{"formula": "FGdO(0001) surface", "sg": "No. 166", "xc": "an ML model of the study of adsorption in HSE06+D4 (starting from r2SCAN's structures)", "ΔE_O* (HSE06+D4) [eV]": 3.41}
{"formula": "beta-AlF3", "case": "hydrogen interstitial", "xc": "ML-DFT-HSE06", "remark": "further charges may be stable", "donor level (+/0) above E_v [eV]": 6.99}
{"formula": "BeCu4", "sg": "No. 12", "xc": "ML-DFT-PBEsol", "intrinsic resistivity at 300 K [μΩ·cm]": 3.38}
{"formula": "fcc Au", "case": "Co at infinite dilution", "xc": "ML-DFT-r2SCAN", "solution enthalpy referenced to the pure solute element [eV]": 0.64}
{"formula": "AlMn2O4(121) surface", "sg": "No. 62", "xc": "ML-r2SCAN+U", "valence band maximum below the vacuum level [eV]": 5.27}
{"formula": "AgCu3S4Y8", "sg": "No. 173", "xc": "ML-DFT-HSE06", "estimated VBM–CBM gap [eV]": 0.00}
{"formula": "Ir–Hf–Zr amorphous alloy (45 at.% Ir, 40 at.% Hf and 15 at.% Zr)", "xc": "ML-DFT-r2SCAN", "remark": "a learned potential made the glass", "density (d) [g/cm^3]": 14.55}
{"formula": "N2SrTh", "sg": "No. 194", "xc": "ML-DFT-r2SCAN", "average electron effective mass [m₀]": 0.50}